Machine-learning estimates for known or invented materials (not simulated directly).

Calculations on cubic ZrB12(110) on a hexagonal MoTe2(0001) substrate with ML-r²SCAN+rVV10 with HSE06 band edges (remark: this method failed a lab check) yield an n-SBH of 0.4 eV.
Calculations on P42/mnm RuO2(100) on I4mm BaSrTi2O6(100) [perovskite (110)] with ML-r²SCAN+rVV10 with HSE06 band edges (remark: this method failed a lab check) yield an n-SBH of 1.0 eV.